Estimated by a model fitted to DFT

{"formula": "strontium pyroniobate (010) [Cmc21]/praseodymium oxyiodide (001) [P4/nmm] stack", "xc": "surrogate r2SCAN+rVV10", "interface separation energy [J m⁻²]": 0.26}
{"formula": "I4/mcm CoSn2(110) on P213 RhSi(110)", "xc": "surrogate r2SCAN+rVV10", "interface separation energy [J m⁻²]": 2.51}
{"formula": "zirconium silicon sulfide (001) [P4/nmm]/trimolybdenum silicide (111) [Pm-3n] stack", "xc": "surrogate r2SCAN+rVV10", "interface separation energy [J m⁻²]": 2.01}
{"formula": "gallium antimonide (110) [F-43m]/lanthanum hafnate (110) [Fd-3m] stack", "xc": "surrogate r2SCAN+rVV10", "interface separation energy [J m⁻²]": 0.5}
{"formula": "nickel germanide (001) [Pnma]/HfW2(100) [Fd-3m] stack", "xc": "surrogate r2SCAN+rVV10", "interface separation energy [J m⁻²]": 4.56}
{"formula": "niobium gallium carbide (0001) [P63/mmc]/BiGaO3(001) [Pcca] stack", "xc": "surrogate r2SCAN+rVV10", "remark": "this method failed a lab check: work of separation", "interface separation energy [J m⁻²]": 2.48}
{"formula": "P6/mmm LaZn5(11-21) on I4/mmm La2O2Te(101)", "xc": "surrogate r2SCAN+rVV10", "remark": "this method failed a lab check: work of separation", "interface separation energy [J m⁻²]": 1.08}
{"formula": "LiGa(100) [Fd-3m]/boron phosphide (100) [F-43m] stack", "xc": "surrogate r2SCAN+rVV10", "remark": "this method failed a lab check: work of separation", "interface separation energy [J m⁻²]": 2.48}
{"formula": "hafnium oxide (110) [Fm-3m]/disilicon dinitride oxide (100) [Cmc21] stack", "xc": "surrogate r2SCAN+rVV10", "interface separation energy [J m⁻²]": 2.61}
{"formula": "scandium trialuminide (110) [Pm-3m]/indium(110) [I4/mmm] stack", "xc": "surrogate r2SCAN+rVV10", "interface separation energy [J m⁻²]": 1.88}
{"formula": "C2/m NbAs2(20-1) on Pnma PtSi(011)", "xc": "surrogate r2SCAN+rVV10", "interface separation energy [J m⁻²]": 1.83}
{"formula": "Cmce Bi2TeO6(010) on I4/mcm AgAuF4(100)", "xc": "surrogate r2SCAN+rVV10", "interface separation energy [J m⁻²]": 1.13}
{"formula": "niobium(110) [Im-3m]/yttrium monosilicide (001) [Cmcm] stack", "xc": "surrogate r2SCAN+rVV10", "interface separation energy [J m⁻²]": 2.83}
{"formula": "C2/m Nb6C5(11-1) on P-4m2 AlInAs2(100) [zincblende (110)]", "xc": "surrogate r2SCAN+rVV10", "remark": "this method failed a lab check: work of separation", "interface separation energy [J m⁻²]": 1.99}
{"formula": "Ta3Al2C(100) [P4132]/FeAl6(111) [Cmcm] stack", "xc": "surrogate r2SCAN+rVV10", "interface separation energy [J m⁻²]": 3.5}
{"formula": "nickel(II) sulfide (02-21) [R3m]/ditantalum nitride (10-10) [P-31m] stack", "xc": "surrogate r2SCAN+rVV10", "interface separation energy [J m⁻²]": 3.25}
{"formula": "tungsten(100) [Im-3m]/bismuth(0001) [R-3m] stack", "xc": "surrogate r2SCAN+rVV10", "interface separation energy [J m⁻²]": 2.39}
{"formula": "cesium auride (100) [Pm-3m]/indium phosphide (110) [F-43m] stack", "xc": "surrogate r2SCAN+rVV10", "interface separation energy [J m⁻²]": 0.91}
{"formula": "titanium(10-11) [P63/mmc]/trinickel boride (010) [Pnma] stack", "xc": "surrogate r2SCAN+rVV10", "interface separation energy [J m⁻²]": 5.71}
{"formula": "Pm-3n V3Sb(110) on P63/mmc Zr(10-10)", "xc": "surrogate r2SCAN+rVV10", "interface separation energy [J m⁻²]": 4.45}
{"formula": "SrMg(100) [Pm-3m]/Ba2PCl(10-14) [R-3m] stack", "xc": "surrogate r2SCAN+rVV10", "remark": "this method failed a lab check: work of separation", "interface separation energy [J m⁻²]": 0.74}
{"formula": "P21 Te2O5(001) on P42/n Ag4SiO4(110)", "xc": "surrogate r2SCAN+rVV10", "interface separation energy [J m⁻²]": 0.84}
{"formula": "Pm-3m Ti3InN(111) on P63/mmc PdTe(10-10)", "xc": "surrogate r2SCAN+rVV10", "interface separation energy [J m⁻²]": 2.56}
{"formula": "Fm-3m Cs2SnCl6(111) on F-43m ZnS(111)B", "xc": "surrogate r2SCAN+rVV10", "interface separation energy [J m⁻²]": 0.45}